Rough figures, taken from calculations and perturbed at random.

According to approximate r2SCAN (Ansatz, relaxing), the segregation energy per defect for a Σ27(115) copper grain boundary with sulfur segregated to interstitial position 1 in a cell 3 times the base size equals about -1.0 eV.
If approximate HSE06 is used for N on Te's site next to a vacancy of Te in ZnTe (F-43m) (remark: the host may rearrange around N_Te–v_Te(-1); N_Te–v_Te can rearrange into a lower defect), the resulting metastable (−/0) level's depth below the conduction band minimum is about 1.04 eV.
In approximate r2SCAN+rVV10 with HSE06 band edges, the hole barrier from BN into BaAu2P4 associated with P63/mmc BN(0001) on Fddd BaAu2P4(011) is -1.78 eV.
Note on the complex formed by substitutional yttrium on the lanthanum site and substitutional germanium on the lanthanum site in A-La2O3 (remark: Ge_La–Y_La(-1) has rearranged away from the named sites; the host may rearrange around Ge_La–Y_La(-1)): (−/+) level's depth below the conduction band minimum with approximate HSE06 is 1.86 eV.
The metastable (3+/4+) level's depth below the conduction band minimum that approximate HSE06 assigns to C on O's site next to F on O's site in monoclinic ZrO2 (P21/c) is 2.60 eV.
According to approximate r²SCAN, the E(Si site, interior of Si) − E(main interface site) for the Si0.5Ge0.5/Si(001) heterojunction with P on an interfacial Ge or Si site (1.69 x 10^14 cm^-2) (remark: the alloy is an ordered stand-in) equals -0.07 eV.
At the approximate r2SCAN+rVV10 level, the work of separation W_sep for AgInTe2(110) [I-42d] on GaP(110) [F-43m] is about 0.3 J m-2.
The approximate r2SCAN+rVV10 with HSE06 band edges result for the p-type barrier height of Fm-3m Ir(100) on C2/c Bi2Ti4O11(100) (remark: this method failed a lab check: a barrier's change between two metals on one substrate) is 2.95 eV.
If you need the p-type barrier height for RhIn in contact with c-BN(110) (remark: this method failed its lab check), approximate r2SCAN with HSE06 band edges gives 3.06 eV.
We consider a substitutional antimony impurity at the amorphous-Ti0.50Si0.50-on-Si contact (sample 9, atomic plane 2, Si site 4, first shell of 2 Ti and 4 Si), for which the approximate r2SCAN (VASP, relaxed, spin orbit: False) change in electron barrier height (ΔΦ_B,n) is about 0.15 eV.
Within approximate HSE06, the (3−/2−) level's depth below the conduction band minimum for the complex formed by a hydrogen interstitial defect and a missing oxygen atom in Hf1 O4 Zr1 (Pc, long-range-ordered alloy) comes to about -0.37 eV.
Approximate HSE06 puts the binding energy of the complex (neutral pair from neutral constituents, > 0 is attractive) for the complex formed by substitutional fluorine on the carbon site and substitutional aluminum on the silicon site in 4H-SiC at 4.3 eV.
The predicted (2−/0) level relative to the valence band maximum for Ga on Al's site next to Ga on Al's site in theta-Al2O3 (C2/m) (remark: some electrons of Ga_Al–Ga_Al(-2) may be the host's own; the host may rearrange around Ga_Al–Ga_Al(-2)), using approximate HSE06, is 6.39 eV.
Here the hole barrier from PbI2 into MoTeSe for MoTeSe on PbI2 (remark: this method failed a lab check: barrier for holes) is given by approximate r2SCAN+rVV10 with HSE06 band edges as about -1.29 eV.
